Machine-learning estimates, not calculations

1. BaMgF4 (010) (Cmc2_1)/Ba2ZnN2 (110) (I4/mmm) junction: ML-predicted r²SCAN+rVV10 ideal work of separation (W_sep) 0.58 J m⁻²
2. Im-3m Nb(110) on Fddd Sc2Se3(001): ML-predicted r²SCAN+rVV10 (remark: this method failed a lab check: work of separation) ideal work of separation (W_sep) 1.83 J m⁻²
3. Pm-3m CoAl(110) on P21/m PbTi3O7(100): ML-predicted r²SCAN+rVV10 (remark: this method failed a lab check: work of separation) ideal work of separation (W_sep) 1.04 J m⁻²
4. C2/m Pt3Si(10-1) on Fm-3m Pt(110): ML-predicted r²SCAN+rVV10 ideal work of separation (W_sep) 3.81 J m⁻²
5. Pd (110) (Fm-3m)/NiSi (001) (Pnma) junction: ML-predicted r²SCAN+rVV10 ideal work of separation (W_sep) 4.49 J m⁻²
6. Pm-3m PrHg(100) on Fm-3m LaS(100): ML-predicted r²SCAN+rVV10 ideal work of separation (W_sep) 1.24 J m⁻²
7. P4/mmm NbIr(110) on Fm-3m Al(111): ML-predicted r²SCAN+rVV10 ideal work of separation (W_sep) 4.16 J m⁻²
8. Pnma SrNbO3(010) on P63/mmc NiSb(10-11): ML-predicted r²SCAN+rVV10 ideal work of separation (W_sep) 2.31 J m⁻²
9. Os (10-10) (P6_3/mmc)/NaBr (100) (Fm-3m) junction: ML-predicted r²SCAN+rVV10 (remark: this method failed a lab check: work of separation) ideal work of separation (W_sep) 0.77 J m⁻²
10. interface between Ru (0001) and YPO4 (100): ML-predicted r²SCAN+rVV10 (remark: this method failed a lab check: a work of adhesion's change between two substrates) separation work 0.94 J m⁻²
11. Ti3Al (10-10) (P6_3/mmc)/Cu (111) (Fm-3m) junction: ML-predicted r²SCAN+rVV10 ideal work of separation (W_sep) 3.62 J m⁻²
12. PtGe (001) (Pnma)/AlGaAs2 (100) (P-4m2) [zincblende (110)] junction: ML-predicted r²SCAN+rVV10 (remark: this method failed a lab check: work of separation) ideal work of separation (W_sep) 1.27 J m⁻²
13. P-421c Pd4Se(001) on Pnma Cr3C(011): ML-predicted r²SCAN+rVV10 ideal work of separation (W_sep) 4.33 J m⁻²
14. P4/mmm TiAl(001) on R-3m RbHoS2(0001): ML-predicted r²SCAN+rVV10 (remark: this method failed a lab check: work of separation) ideal work of separation (W_sep) 0.36 J m⁻²
15. Cmc21 Si2N2O(110) on I41/a CaMoO4(101): ML-predicted r²SCAN+rVV10 ideal work of separation (W_sep) 1.15 J m⁻²
16. LiPb (01-12) (R-3m)/Nb3Pt (110) (Pm-3n) junction: ML-predicted r²SCAN+rVV10 ideal work of separation (W_sep) 2.46 J m⁻²